Rough figures, taken from calculations and perturbed at random

{"formula": "4H-SiC", "sg": "P63mc", "case": "Cl_C-P_Si complex", "xc": "approximate HSE06", "remark": "Cl_C–P_Si(+4) may not be converged", "binding energy for E_F pinned at the valence band's top [eV]": -2.11}